{"compound": "Y3Si5 on 3C-SiC(001)", "method": "ML-r2SCAN with HSE06 band edges", "remark": "this method failed a lab check", "electron barrier [eV]": 0.2}
{"compound": "IrSn–Si(111) interface, with Hf segregated at the interface", "method": "ML-r2SCAN with HSE06 band edges", "remark": "this method failed a lab check", "electron barrier [eV]": 0.5}
{"compound": "YAg–AlGaN2(0001) interface", "method": "ML-r2SCAN with HSE06 band edges", "remark": "this method failed a lab check", "electron barrier [eV]": 1.4}
{"compound": "Hf3Ge2–AlGaN2(0001) interface", "method": "ML-r2SCAN with HSE06 band edges", "remark": "this method failed a lab check", "electron barrier [eV]": 0.9}
{"compound": "ErH2–AlGaAs2(110) interface", "method": "ML-r2SCAN with HSE06 band edges", "remark": "this method failed a lab check; 4f levels left out", "electron barrier [eV]": 0.7}
{"compound": "Ti3Pt5–SiGe(110) interface", "method": "ML-r2SCAN with HSE06 band edges", "remark": "this method failed a lab check", "electron barrier [eV]": 0.7}
{"compound": "CuAl–GaN(10-10) interface", "method": "ML-r2SCAN with HSE06 band edges", "remark": "this method failed a lab check", "electron barrier [eV]": 0.9}
{"compound": "La3In–BAs(001) interface", "method": "ML-r2SCAN with HSE06 band edges", "remark": "this method failed a lab check", "electron barrier [eV]": 1.1}
{"compound": "Hf2Si–GaN(0001) interface", "method": "ML-r2SCAN with HSE06 band edges", "remark": "this method failed a lab check", "electron barrier [eV]": 0.5}
{"compound": "V5Si3–Cd2SeTe(001) interface", "method": "ML-r2SCAN with HSE06 band edges", "remark": "this method failed a lab check", "electron barrier [eV]": 0.0}
{"compound": "Zr2Ag–Si(001) interface, with N segregated at the interface", "method": "ML-r2SCAN with HSE06 band edges", "remark": "this method failed a lab check", "electron barrier [eV]": 0.3}
{"compound": "V on Ge(111)", "method": "ML-r2SCAN with HSE06 band edges", "remark": "this method failed a lab check", "electron barrier [eV]": 0.6}
{"compound": "La2Sn5–β-Ga2O3(001) interface", "method": "ML-r2SCAN with HSE06 band edges", "remark": "this method failed a lab check", "electron barrier [eV]": 0.1}
{"compound": "Ag–β-Ga2O3(100) interface", "method": "ML-r2SCAN with HSE06 band edges", "remark": "this method failed a lab check", "electron barrier [eV]": 0.5}
{"compound": "TaRu on Cd2SeTe(110)", "method": "ML-r2SCAN with HSE06 band edges", "remark": "this method failed a lab check", "electron barrier [eV]": -0.3}
{"compound": "WRh3 on GaN(000-1)", "method": "ML-r2SCAN with HSE06 band edges", "remark": "this method failed a lab check", "electron barrier [eV]": 1.5}
{"compound": "LaPb3 on 6H-SiC(000-1)", "method": "ML-r2SCAN with HSE06 band edges", "remark": "this method failed a lab check", "electron barrier [eV]": 2.2}
{"compound": "Nb2AlC–BeTe(001) interface", "method": "ML-r2SCAN with HSE06 band edges", "remark": "this method failed a lab check", "electron barrier [eV]": 1.8}
{"compound": "Pt–H-terminated diamond(001) interface", "method": "ML-r2SCAN with HSE06 band edges", "remark": "this method failed a lab check", "electron barrier [eV]": 4.9}
{"compound": "SrGe–SiGe(110) interface", "method": "ML-r2SCAN with HSE06 band edges", "remark": "this method failed a lab check", "electron barrier [eV]": 0.7}
{"compound": "CuAl–AlN(10-10) interface", "method": "ML-r2SCAN with HSE06 band edges", "remark": "this method failed a lab check", "electron barrier [eV]": 2.6}
{"compound": "Nb6C5–Si(110) interface, with C segregated at the interface", "method": "ML-r2SCAN with HSE06 band edges", "remark": "this method failed a lab check", "electron barrier [eV]": 0.4}
{"compound": "ZrRu–β-Ga2O3(001) interface", "method": "ML-r2SCAN with HSE06 band edges", "remark": "this method failed a lab check", "electron barrier [eV]": -0.1}
{"compound": "CuGa2–AlAs(001) interface", "method": "ML-r2SCAN with HSE06 band edges", "remark": "this method failed a lab check", "electron barrier [eV]": 1.0}
{"compound": "Mo2N–GaN(0001) interface", "method": "ML-r2SCAN with HSE06 band edges", "remark": "this method failed a lab check", "electron barrier [eV]": 1.0}
{"compound": "MgRh–InAlAs2(001) interface", "method": "ML-r2SCAN with HSE06 band edges", "remark": "this method failed a lab check", "electron barrier [eV]": 0.5}
{"compound": "La3In on O-terminated diamond(001)", "method": "ML-r2SCAN with HSE06 band edges", "remark": "this method failed a lab check", "electron barrier [eV]": 4.1}
{"compound": "VPd3 on β-Ga2O3(001)", "method": "ML-r2SCAN with HSE06 band edges", "remark": "this method failed a lab check", "electron barrier [eV]": 0.5}
{"compound": "Ta3Au–Ge(001) interface", "method": "ML-r2SCAN with HSE06 band edges", "remark": "this method failed a lab check", "electron barrier [eV]": 0.5}
{"compound": "VB2–InAlAs2(110) interface", "method": "ML-r2SCAN with HSE06 band edges", "remark": "this method failed a lab check", "electron barrier [eV]": 0.4}
{"compound": "RhSn–Si(111) interface, with Au segregated at the interface", "method": "ML-r2SCAN with HSE06 band edges", "remark": "this method failed a lab check", "electron barrier [eV]": 0.7}
{"compound": "IrGa on InAlP2(001)", "method": "ML-r2SCAN with HSE06 band edges", "remark": "this method failed a lab check", "electron barrier [eV]": 1.1}